Estimates, from a fitted model

ML-estimated enthalpy of formation ΔH_f [eV/atom]
Ni2SiS4 -0.63
Nb$_{0.9}$Mg$_{0.1}$P$_{0.95}$ -0.99
OsF$_4$ (osmium tetrafluoride) -1.68
Ba0.8K0.2O2 -1.99
SrSi$_3$ -0.29
K$_4$SrNb$_2$Br$_2$O$_7$ -2.61
NiSiTeO$_6$ -1.81
Lu2Ag9Sb3S15 -0.51
tetragonal Ni$_2$Sb (P4/nmm) -0.23
GaSeCl -1.06
Si$_2$Pd -0.33
SrWO$_3$ -2.58
NaPdNO -0.57
Cs$_3$As$_2$Cl$_3$O$_{17}$ -0.78
K3RhCl6 -1.70
Tb3Sm2TaO10 -3.72